Machine-learning estimates, not calculations

{"compound": "α-Al2O3", "system": "Cr in interstitial configuration, q = 0", "method": "estimated r2SCAN", "hopping barrier for long-range diffusion [eV]": 2.9}
{"compound": "diamond cubic Si", "space_group": "Fd-3m", "system": "Be_Si-Cu_i complex", "method": "ML-estimated HSE06", "binding energy (positive if they attract) (Be_Si(-2) + Cu_i(+1) → Be_Si–Cu_i(-1)) [eV]": 1.14}
{"compound": "4H-SiC", "system": "C-site Cl with an adjacent C vacancy in charge state 0", "method": "surrogate r2SCAN", "migration enthalpy [eV]": 3.63}
{"compound": "HfO2", "space_group": "Pca21", "system": "As migration by the vacancy mechanism, polar orthorhombic, on O's site, paired with a vacancy of O, charge -1", "method": "ML-estimated r2SCAN", "activation energy for migration [eV]": 3.02}
{"compound": "zinc-blende GaAs", "space_group": "F-43m", "system": "S on As's site next to Zr on Ga's site", "method": "ML-predicted HSE06", "binding energy of the neutral pair [eV]": 0.33}
{"compound": "β-Ga2O3", "space_group": "C2/m", "system": "interstitial Fe next to interstitial Li", "method": "surrogate HSE06", "binding energy (positive if they attract) (Fe_i(+2) + Li_i(+1) → Fe_i–Li_i(+3)) [eV]": -0.57}